Estimated by a model fitted to DFT

formula, method, remark, result
La2BiO2(103)/Nd(0001) stack, ML-predicted r²SCAN+rVV10, -, work of interfacial separation 1.6 J m⁻²
BiO2(100)/GdGaO3(001) stack, ML-predicted r²SCAN+rVV10, -, work of interfacial separation 1.2 J m⁻²
Fm-3m Ag(110) on I-42d SiO2(100), ML-predicted r²SCAN+rVV10, this method failed a lab check: work of separation, work of interfacial separation 1.6 J m⁻²
WC(10-10)/MoP(10-10) stack, ML-predicted r²SCAN+rVV10, -, work of interfacial separation 2.6 J m⁻²
Ta(100)/Sn(100) stack, ML-predicted r²SCAN+rVV10, -, work of interfacial separation 3.2 J m⁻²
Pm-3m VTc(110) on Ia-3 Gd2O3(110), ML-predicted r²SCAN+rVV10, this method failed a lab check: work of separation, work of interfacial separation 2.2 J m⁻²
Al(100)/BeO2H2(001) stack, ML-predicted r²SCAN+rVV10, this method failed a lab check: work of separation, work of interfacial separation 0.4 J m⁻²
ScRh3(100)/SiS2(010) stack, ML-predicted r²SCAN+rVV10, this method failed a lab check: work of separation, work of interfacial separation 2.4 J m⁻²
YSi(001)/NiB(010) stack, ML-predicted r²SCAN+rVV10, -, work of interfacial separation 2.2 J m⁻²
P63/mmc Be(10-11) on Fd-3m LaMg2(110), ML-predicted r²SCAN+rVV10, -, work of interfacial separation 2.2 J m⁻²
NbB2(11-20)/CoAl(110) stack, ML-predicted r²SCAN+rVV10, -, work of interfacial separation 3.8 J m⁻²
BaMoO3(110)/SrHfO3(010) stack, ML-predicted r²SCAN+rVV10, this method failed a lab check: work of separation, work of interfacial separation 1.6 J m⁻²
R-3m HgIn(11-20) on P63/mmc Ru(10-10), ML-predicted r²SCAN+rVV10, -, work of interfacial separation 2.9 J m⁻²
Fm-3m Al(111) on P-3m1 BaMg2Bi2(0001), ML-predicted r²SCAN+rVV10, this method failed a lab check: work of separation, work of interfacial separation 0.9 J m⁻²
LuPd(110)/BaTe(100) stack, ML-predicted r²SCAN+rVV10, this method failed a lab check: work of separation, work of interfacial separation 1.1 J m⁻²
CuS2(100)/KNbO3(100) stack, ML-predicted r²SCAN+rVV10, this method failed a lab check: work of separation, work of interfacial separation 0.4 J m⁻²
α-W(111)/Cu2CdSiSe4(010) stack, ML-predicted r²SCAN+rVV10, this method failed a lab check: work of separation, work of interfacial separation 2.3 J m⁻²
Ni3P(110)/CsS(101) stack, ML-predicted r²SCAN+rVV10, this method failed a lab check: work of separation, work of interfacial separation 0.8 J m⁻²
TiAl(110)/Rb2S(110) stack, ML-predicted r²SCAN+rVV10, this method failed a lab check: work of separation, work of interfacial separation 0.7 J m⁻²
NbSe2(0001)/MgI2(0001) stack, ML-predicted r²SCAN+rVV10, this method failed a lab check: work of separation, work of interfacial separation 0.2 J m⁻²
P4/nmm BiOI(001) on I-42d ZnSnSb2(100), ML-predicted r²SCAN+rVV10, -, work of interfacial separation 0.2 J m⁻²
HoN(100)/OsSb2(101) stack, ML-predicted r²SCAN+rVV10, -, work of interfacial separation 1.4 J m⁻²
Ti2N(110)/Hf2Te(001) stack, ML-predicted r²SCAN+rVV10, -, work of interfacial separation 2.3 J m⁻²
Cu(100)/SrAl4O7(110) stack, ML-predicted r²SCAN+rVV10, this method failed a lab check: work of separation, work of interfacial separation 1.3 J m⁻²
Pt2Ge3(001)/Ca2Sn(001) stack, ML-predicted r²SCAN+rVV10, this method failed a lab check: work of separation, work of interfacial separation 1.7 J m⁻²
P6/mmm NdGa2(10-12) on Pm-3m BaSnO3(100), ML-predicted r²SCAN+rVV10, this method failed a lab check: work of separation, work of interfacial separation 2.7 J m⁻²
TaSe3(001)/K2O(110) stack, ML-predicted r²SCAN+rVV10, this method failed a lab check: work of separation, work of interfacial separation 0.8 J m⁻²
FeAl3Si2(001)/TiSe2(0001) stack, ML-predicted r²SCAN+rVV10, -, work of interfacial separation 1.3 J m⁻²
Cr3Si(110)/Sr3BiN(110) stack, ML-predicted r²SCAN+rVV10, this method failed a lab check: work of separation, work of interfacial separation 2.3 J m⁻²
Fm-3m Ca(100) on P4/mmm NbRu(111), ML-predicted r²SCAN+rVV10, -, work of interfacial separation 2.9 J m⁻²
GeSb2Te4(0001)/PbF2(111) stack, ML-predicted r²SCAN+rVV10, -, work of interfacial separation 0.3 J m⁻²
TiAl(101) in contact with HfSi2(101), ML-predicted r²SCAN+rVV10, "this method has passed no lab check, and failed one on pairs that react", work of separation (WoS) 3.1 J m⁻²